Estimated by a model fitted to DFT

* MoP(10-11)/Ru(10-11) interface: estimated r²SCAN+rVV10 interfacial work of separation 4.78 J m⁻²
* NbRu(110)/LaCu2(10-11) interface: estimated r²SCAN+rVV10 interfacial work of separation 3.31 J m⁻²
* P42/mnm IrO2(110) on Im-3m Cr(110): estimated r²SCAN+rVV10 interfacial work of separation 4.76 J m⁻²
* F-43m InSb(110) on P-4m2 AlInP2(100) [zincblende (110)]: estimated r²SCAN+rVV10 interfacial work of separation 0.71 J m⁻²
* Nb3Ge(100)/HfGe2(010) interface: estimated r²SCAN+rVV10 interfacial work of separation 3.8 J m⁻²
* Na2PtO2(011)/B(01-12) interface: estimated r²SCAN+rVV10 interfacial work of separation 2.66 J m⁻²
* HoRh(110)/PdS(110) interface: estimated r²SCAN+rVV10 (remark: this method failed a lab check: work of separation) interfacial work of separation 3.02 J m⁻²
* Fe(110)/YB2(10-11) interface: estimated r²SCAN+rVV10 interfacial work of separation 3.8 J m⁻²
* NbSb2(10-1)/Mo3Si(100) interface: estimated r²SCAN+rVV10 interfacial work of separation 2.6 J m⁻²
* NbTe4(111)/TiSb2(110) interface: estimated r²SCAN+rVV10 interfacial work of separation 1.23 J m⁻²
* hexagonal NbN(10-12)/Hf2Si(211) interface: estimated r²SCAN+rVV10 interfacial work of separation 4.08 J m⁻²
* MnPd(001)/BaZrO3(110) interface: estimated r²SCAN+rVV10 (remark: this method failed a lab check: work of separation) interfacial work of separation 1.62 J m⁻²